# Approximate values from a learned model for possibly hypothetical materials (not simulated directly)

crystal, method, remark, Young's modulus of elasticity [GPa]
amorphous Zr82Al18 oxide, ML-r2SCAN+rVV10, a learned potential made the glass, 142
amorphous Ga0.59Sn0.36Si0.05O1.705, ML-r2SCAN+rVV10, a learned potential made the glass, 124
amorphous Fe0.59Mo0.09B0.32, ML-r²SCAN, a learned potential made the glass; the modulus is about 15% above a fully relaxed glass's, 208
amorphous Si41Al40Ca19 oxide, ML-r2SCAN+rVV10, a learned potential made the glass, 84
amorphous Ti64Hf36 oxide, ML-r2SCAN+rVV10, a learned potential made the glass, 133
amorphous Ti40Ta30Bi23Nb7 oxide, ML-r2SCAN+rVV10, a learned potential made the glass, 88
amorphous In0.57Zn0.2Ga0.12Sn0.11O1.455, ML-r2SCAN+rVV10, a learned potential made the glass, 109
amorphous Cu0.06Si0.09C0.85, ML-r²SCAN, a learned potential made the glass; the modulus is about 15% above a fully relaxed glass's, 182
amorphous Al0.42Ti0.35Nb0.23O1.905, ML-r2SCAN+rVV10, a learned potential made the glass, 122
amorphous B39Zr32Y29 oxide, ML-r2SCAN+rVV10, a learned potential made the glass, 103
amorphous Ge0.25As0.28Se0.47, ML-r2SCAN+rVV10, a learned potential made the glass, 21.2
amorphous Zn0.6Al0.27W0.13O1.395, ML-r2SCAN+rVV10, a learned potential made the glass, 90
amorphous Zr0.69Hf0.23Y0.08O1.96, ML-r2SCAN+rVV10, a learned potential made the glass, 140
"amorphous TiBOxNy (Ti:B = 83:17, O:N = 94:6)", ML-r2SCAN+rVV10, a learned potential made the glass, 118
amorphous Ge0.39Zn0.31Hf0.3O1.69, ML-r2SCAN+rVV10, a learned potential made the glass, 97
amorphous Si0.11Sb0.72S0.17, ML-r2SCAN+rVV10, a learned potential made the glass, 30.4
amorphous La0.68Zr0.22Al0.1O1.61, ML-r2SCAN+rVV10, a learned potential made the glass, 91
amorphous Zr0.8Ge0.1Pb0.06Ti0.04O1.94, ML-r2SCAN+rVV10, a learned potential made the glass, 123
amorphous Zr0.57Si0.32Y0.11O1.945, ML-r2SCAN+rVV10, a learned potential made the glass, 109
"glassy SiO2/Ta2O5/Ga2O3-doped TiO2 (10.1 mol% SiO2, 7.3 mol% Ta2O5 and 5.1 mol% Ga2O3)", ML-r2SCAN+rVV10, a learned potential made the glass, 109
amorphous Ge12Ag7Se51S30, ML-r2SCAN+rVV10, a learned potential made the glass, 16.3
amorphous Si88Sr12 oxide, ML-r2SCAN+rVV10, a learned potential made the glass, 64
amorphous S0.68H0.32 (ρ = 2.362 g/cm³), ML-r2SCAN+rVV10, a learned potential made the glass, 36.9
amorphous Mo0.85Zr0.1Te0.05, ML-r²SCAN, a learned potential made the glass; the modulus is about 15% above a fully relaxed glass's, 138
amorphous Ta0.6Mg0.4O1.9, ML-r2SCAN+rVV10, a learned potential made the glass, 106
amorphous Ni0.61Ti0.28Y0.07Nb0.04, ML-r²SCAN, a learned potential made the glass; the modulus is about 15% above a fully relaxed glass's, 106
amorphous Si0.77Ga0.15Pb0.08O1.845, ML-r2SCAN+rVV10, a learned potential made the glass, 58
"amorphous B-H-Si-C (15 at.% H, 14 at.% Si and 7 at.% C, balance B, ρ = 2.153 g/cm³)", ML-r2SCAN+rVV10, a learned potential made the glass, 196
"amorphous Fe–Al–Te (20 at.% Fe, 20 at.% Al and 60 at.% Te)", ML-r²SCAN, a learned potential made the glass; the modulus is about 15% above a fully relaxed glass's, 28.1
amorphous Co0.32Si0.21B0.47, ML-r²SCAN, a learned potential made the glass; the modulus is about 15% above a fully relaxed glass's, 194
amorphous Si0.64Zr0.28B0.08O1.96, ML-r2SCAN+rVV10, a learned potential made the glass, 67
amorphous Al0.34C0.48N0.18 (ρ = 1.877 g/cm³), ML-r2SCAN+rVV10, a learned potential made the glass, 151